Within ML-r2SCAN, quasi-harmonic to first order, Pr3Nd9Se12S4 [R3m, rhombohedral] is found to have a r2SCAN-calculated average linear thermal expansivity at room temperature of 11 10⁻⁶/K. Within ML-r2SCAN+rVV10, a WC (10-10)/Bi2O2Se (101) junction (remark: this method failed a lab check) is found to have a work of separation (WoS) of 0.7 J/m2. Within ML-DFT-r2SCAN, the (010) surface of SrBi2TiO6 [Cmc21] is found to have an E_surf of 0.6 J/m2. Within ML-DFT-r2SCAN, the (140) face of Mg2(SiH2O2N)(AuO3) [Ama2, orthorhombic] is found to have an E_surf of 0.8 J/m2.